Q: What does ML-r²SCAN give for monoclinic Tb(SO3)F in P21/m?
A: The bulk modulus B0 is 62 GPa.

Q: What does ML-r²SCAN give for cubic TlPaO3 in Fd-3m?
A: The bulk modulus B0 is 107 GPa.